* Al16SiSb15 (I-43m): ML-r2SCAN, quasi-harmonic to first order direction-averaged linear expansion coefficient αL(300 K) computed with the r2SCAN functional 4.8 ×10⁻⁶ K⁻¹
* glassy 62.6B₂O₃-24.3Y₂O₃-13.1HfO₂ (mol%): ML-r2SCAN+rVV10 (remark: a learned potential made the glass) formation energy E_f -3.03 eV/atom